Estimated by a model fitted to DFT

surrogate r2SCAN meta-GGA gives migration of the Cr$_{\mathrm{Si}}$–V$_{\mathrm{Si}}$ pair in diamond-cubic elemental silicon [Fd$\bar{3}$m] (1+ charge state) a migration barrier of 1.41 eV. ML-r2SCAN meta-GGA gives migration of the Cd$_{\mathrm{Al}}$–V$_{\mathrm{Al}}$ pair in θ-aluminium oxide [C2/m] (3- charge state) a migration barrier of 2.49 eV. estimated r2SCAN meta-GGA gives migration of the Hf$_{\mathrm{Ga}}$–V$_{\mathrm{Ga}}$ pair in zinc-blende gallium(III) antimonide [F$\bar{4}$3m] (4+ charge state) a migration barrier of 1.86 eV. ML-HSE06 hybrid DFT gives migration of the F$_{\mathrm{Si}}$–V$_{\mathrm{Si}}$ pair in 4H-carborundum [P6$_{3}$mc] (1+ charge state) a migration barrier of 7.14 eV. estimated HSE06 hybrid DFT predicts that Hf migration by the interstitial mechanism in ZrO2 [P21/c] (monoclinic, charge +3) has a migration barrier of 2.38 eV. ML-r2SCAN meta-GGA predicts that diffusion of interstitial Mo in orthorhombic disilicon dinitride oxide [Cmc2$_{1}$] (1+ charge state) has a migration barrier of 0.52 eV. ML-estimated HSE06 hybrid DFT predicts that diffusion of interstitial I in β-gallia [C2/m] (3+ charge state) has a migration barrier of 1.06 eV. ML-predicted r2SCAN meta-GGA predicts that B migration by the interstitial mechanism in LiTaO3 [R3c] (rhombohedral, charge -1) has a migration barrier of 1.26 eV. ML-predicted r2SCAN meta-GGA gives migration of the Pd$_{\mathrm{Si}}$–V$_{\mathrm{Si}}$ pair in fluorite-type cobalt disilicide [Fm$\bar{3}$m] a migration barrier of 1.83 eV. ML-r2SCAN meta-GGA gives migration of the Zr$_{\mathrm{Ga}}$–V$_{\mathrm{Ga}}$ pair in wurtzite gallium(III) nitride [P6$_{3}$mc] (2- charge state) a migration barrier of 2.39 eV. ML-predicted r2SCAN meta-GGA predicts that diffusion of interstitial Pd in bixbyite scandium(III) oxide [Ia$\bar{3}$] (3+ charge state) has a migration barrier of 2.02 eV. ML-predicted r2SCAN meta-GGA predicts that migration of the Hf$_{\mathrm{B}}$–V$_{\mathrm{B}}$ pair in zinc-blende boron monoarsenide [F$\bar{4}$3m] (neutral charge state) has a migration barrier of 4.1 eV.